| formula | symmetry | case | theory | remark | result |
|---|---|---|---|---|---|
| amorphous C:H (62 at.% H, density 2.067 g/cm³) | - | - | ML-r²SCAN+rVV10 | a learned potential made the glass | formation energy per atom -0.01 eV/atom |
| C₈H₆ClF₃Mo₂O₄ | P1̄, triclinic | - | ML-r²SCAN+rVV10 | - | mh* 21.0 mₑ |
| Zn₄Rh₃Si | Pmm2, orthorhombic | - | ML-DFT (r2SCAN) | - | estimated bandgap energy 0.00 eV |
| SrBi2PdO6 | R3 | - | ML-DFT (r2SCAN) | - | static relative permittivity 36.7 |
| CsBeCrS3 | Cmcm | neutral S vacancy, S-rich | ML-DFT (r2SCAN) | - | formation energy E_f 3.27 eV |
| Ti₅W₃O₁₄ | P6₃mc, hexagonal | - | ML-r²SCAN+U | - | shear modulus G 83 GPa |
| amorphous lanthanum strontium silicon oxide (La₀.₆₅Sr₀.₁₈Si₀.₁₇O₁.₄₉₅) | - | - | ML-r²SCAN+rVV10 | a learned potential made the glass | formation energy per atom -3.52 eV/atom |
| InSb₀.₀₆₂₅As₀.₉₃₇₅/Ga₀.₅In₀.₅As interface, strained to In₀.₁₂₅Ga₀.₈₇₅As (001) | - | - | ML-HSE06 + spin-orbit coupling | this method failed a lab check | conduction band lineup (In₀.₅Ga₀.₅As measured from InAs₀.₉₃₇₅Sb₀.₀₆₂₅) 0.24 eV |
| Fr2V3Br4F7 | I-42m | - | ML-hybrid DFT (HSE06) | - | estimated bandgap energy 2.70 eV |
| BaMg(TeO₃)₂ | Pa3̄, cubic | - | ML-DFT (r2SCAN) | - | mh* 4.3 mₑ |
| Cs₂PuThCu₂Se₂S₄ | P1, triclinic | - | ML-r²SCAN+rVV10 | - | mh* 2.48 mₑ |
| Sr₄Zr₃TiO₁₂ | P1̄, triclinic | F substituting for O (F_{O}), Δμ at the growth limit of lowest defect ΔHf | ML-r²SCAN with HSE06 band edges | further charges may be stable | E_form (EF at midgap) -1.53 eV |
| SrMg₃SiN₄ | I4₁/a, tetragonal | Li substituting for Mg (Li_{Mg}), Δμ at the growth limit of lowest defect ΔHf | ML-r²SCAN with HSE06 band edges | further charges may be stable | E_form (EF at midgap) 0.33 eV |
| amorphous Ge33Sb22Ti12S33 | - | - | ML-r²SCAN+rVV10 | a learned potential made the glass | Young's modulus (Y) 43.7 GPa |
| Mo-Y-Zr-W glass (26 at.% Y, 18 at.% Zr and 12 at.% W, balance Mo) | - | - | ML-DFT (r2SCAN) | a learned potential made the glass | mass density ρm 8.12 g cm⁻³ |
| Tb₂AgZn (102) | P4/mmm, tetragonal | - | ML-r²SCAN+rVV10 | - | specific surface energy 1.27 J/m² |
| a-SiO₂/(Sm,Hg)Ox/a-HfO₂ (Sm:Hg = 75:25 in the interlayer) | - | - | ML-DFT (r2SCAN) | a learned potential made the glass; this method failed a lab check; the HfO2 is largely crystalline | change in threshold voltage -0.720 V |
| amorphous Si-Y-O (cation ratio Si:Y = 88:12) | - | - | ML-DFT (r2SCAN) | a learned potential made the glass | formation energy per atom -3.01 eV/atom |
| bilayer Sb2TeSe2 | - | - | ML-r²SCAN+rVV10 | this method failed a lab check | W_sep 0.311 J/m² |
| amorphous Si8Sb3Se89 | - | - | ML-r²SCAN+D3 | a learned potential made the glass | formation energy per atom -0.03 eV/atom |
| SrPd₉Hg₂ (110) | I4/mmm, tetragonal | - | ML-DFT (r2SCAN) | - | work function Φ 4.21 eV |
| WTi₇O₁₆ (010) | P1, triclinic | - | ML-DFT (r2SCAN) | - | specific surface energy 0.99 J/m² |
| HfGe3O8 | Immm | Al on Hf's site | ML-DD-RSH-CAM | further charges may be stable | (0/-) defect level above the top of the valence band 1.71 eV |
| Y₇V₈WO₃₂ (102) | I4̄, tetragonal | - | ML-DFT (r2SCAN) | - | ionisation energy 4.55 eV |